Approximate values from a learned model for possibly hypothetical materials (not simulated directly).

We ran ML-r²SCAN on non-crystalline magnesium calcium niobium oxide (Ca/(Mg+Ca+Nb) = 0.37, Nb/(Mg+Ca+Nb) = 0.23) (remark: a learned potential made the glass) and found that its static dielectric constant is 14.9.

When the Ge/Si$_{0.25}$Ge$_{0.71875}$Sn$_{0.03125}$ heterojunction grown on Ge(110) is calculated with ML-HSE06 with spin–orbit coupling (remark: this method failed a lab check), the hole barrier from Ge into Si$_{0.25}$Ge$_{0.71875}$Sn$_{0.03125}$ is 0.14 eV.

We ran ML-r²SCAN on SmPr$_2$SbO$_7$ (C222) (remark: without LO-TO splitting) and found that its maximum zone-center phonon frequency (no LO-TO splitting) is 731 1/cm.

We ran ML-r²SCAN+rVV10 with HSE06 band edges on the cubic HfN(100)/cubic CaS(100) interface (remark: this method failed a lab check) and found that its electron barrier height is 0.12 eV.